Surrogate-model predictions

OZn, Ag at the Zn position next to a vanadium interstitial; ML-estimated DFT-HSE06; binding energy (positive means attraction) for (Ag_Zn-vanadium_i)^0 formed from Ag_Zn^-1 + vanadium_i^+1 1.16 eV
α-Al2O3 [R-3c], Be_Al-V_Al pair; ML-predicted HSE06 (remark: shallow levels aren't counted); transition level above valence band (-3/-4) 2.92 eV
h-BN [P63/mmc], single Ta atom replacing B adjacent to substitutional Na on the B site; ML-estimated HSE06 (remark: shallow levels aren't counted); transition level above valence band (+1/0) 1.59 eV
diamond cubic Si [Fd-3m], first-neighbour pair formed by an empty Si lattice site and an interstitial C atom; surrogate HSE06 (remark: shallow levels aren't counted); 0/-1 charge-state transition energy above the VBM 0.93 eV